crystal & symmetry & method & highest phonon frequency ω$_{max}$ [1/cm] \\
\hline
F$_{10}$MgSr$_{4}$ & I4/m & ML-r2SCAN & 440 \\